Estimates, from a fitted model

Columns: ML-estimated band gap [electronvolts]; ML-estimated atomic volume [Å³/atom]; ML-estimated thermal conductivity [W/mK]; ML-estimated incompressibility [GPa]
Ni1.4Fe0.6SiSe4 | 0.9 19.79 1.69 55
Cl2CsH5O6Si6 | 6.0 17.10 2.35 15.4
CaLa6Cr2Ga2O16 | 3.0 12.73 2.04 158
Ca2.7Sr0.3Ru2O7 | 0.40 11.98 2.62 168
K0.25Tl0.75Br | 3.1 34.7 0.431 16.5
Mn0.15Pb0.85O | 2.0 18.60 1.42 33.9
In2Co(PO4)3 | 3.4 12.28 3.25 92
K3CsSn3S8 | 2.7 29.4 0.85 18.1
Ga0.04Al0.96As | 2.2 22.7 32.6 74
Cs2Ag2SnTe4 | 1.2 36.9 0.339 16.0
VTlSe2 | 0.39 22.9 0.90 48.0
BaCeCd3Fe2P5 | 0.61 21.0 1.92 63
CuIn0.44Al0.56S2 (I-42d) | 2.3 19.65 2.80 82
Tl2Pd3S4 | 1.3 21.4 1.55 35.0
Cu1.5Ag0.5GeSe3 | 0.9 22.4 0.76 62
Ru3Si12I2O12 | 2.3 17.11 4.70 61